Estimated by a model fitted to DFT

a hexagonal Cr₂AlC (0001)/hexagonal BN (0001) stack was studied in ML-r2SCAN+rVV10 (remark: this method failed a lab check: work of separation), where its work of separation equals 1 J/m².
Within ML-r2SCAN+rVV10, a body-centered cubic Li (110)/rhombohedral CaGa₂As₂ (11-20) stack (remark: this method failed a lab check: work of separation) is found to have a work of separation of 1.6 J/m².